ML-r2SCAN+rVV10 predicts that Pnma PtSi(100) on P42/mnm GeO2(100) (remark: this method failed a lab check) has an interfacial work of separation of 1.28 J/m2.

ML-r2SCAN+rVV10 with HSE06 band edges gives Ag(111) on a ScAlN₂(110) [wurtzite (10-10)] substrate, lattice match 4 (remark: this method failed a lab check) a ΦBn of 2.29 eV.